Estimated by a model fitted to DFT

AuZn(110)/Ru2Si(010) interface / ML-predicted r2SCAN+rVV10 / work of separation 3.11 J/m^2
titanium aluminide (110)/YRh2(100) interface / ML-predicted r2SCAN+rVV10 / work of separation 3.75 J/m^2
beryllium(0001)/hexagonal cobalt(0001) interface / ML-predicted r2SCAN+rVV10 / work of separation 4.54 J/m^2
BST50(100) [perovskite (110)]/strontium pyroniobate (010) interface / ML-predicted r2SCAN+rVV10 / work of separation 0.95 J/m^2